Q: What does ML-r2SCAN give for Al1 As6 Be1 Li1 Si3 (10-1) [P21, monoclinic]?
A: The surface energy per unit area is 0.75 J m-2.

Task: estimate the ML-r²SCAN+U on a learned potential's paths result for Mg migration by the vacancy mechanism in Mg7ZnO8 [P4/mmm] (charge: 2, path: the easiest).
Answer: activation energy for migration 2.01 eV

Q: What does ML-r²SCAN+rVV10 with HSE06 band edges give for Sn(100) on Sr-ended SrHfO3(010) (orthorhombic perovskite structure)?
A: The Schottky barrier height for electrons is 2.17 eV.

Task: estimate the ML-r²SCAN+rVV10 result for the (023) face of lanthanum bromide (LaBr3) [Cmcm, orthorhombic] (from the bulk band edges).
Answer: IP 7.23 eV

Task: estimate the ML-HSE06 result for amorphous As24Si14Se29Te33 (remark: a learned potential made the glass).
Answer: estimated band gap (tail states excluded) 1.86 eV

Q: What does ML-r²SCAN+rVV10 with HSE06 band edges give for P4/nmm ThOS(001) on F-43m BeS(111)B?
A: The valence band offset ΔE_v (positive if lower in the substrate) is -0.49 eV.

Task: estimate the ML-r²SCAN+rVV10 with HSE06 band edges result for Pd(111) on CaTiO3(100) (orthorhombic perovskite structure).
Answer: Schottky barrier height for electrons 0.63 eV

Q: What does ML-r²SCAN+rVV10 give for the SrO(001)/Re(0001) interface (remark: this method failed a lab check)?
A: The work of interfacial separation per unit area is 1.00 J m-2.

Task: estimate the ML-r2SCAN result for NiGe on Ga2AsP(001).
Answer: interfacial energy σ 1.15 J m-2

Task: estimate the ML-r²SCAN+rVV10 result for the 1L BiOBr/Ru(0001) interface.
Answer: ideal work of separation (unrelaxed) 0.61 J m-2

Task: estimate the ML-r2SCAN result for potassium zinc phosphate (KZnPO4) [P21, monoclinic].
Answer: ε_s 6.32

Q: What does ML-r²SCAN+rVV10 give for Ag1 Cd2 In1 S2 Se2 (11-1) [Cm, monoclinic]?
A: The surface energy per unit area is 0.48 J m-2.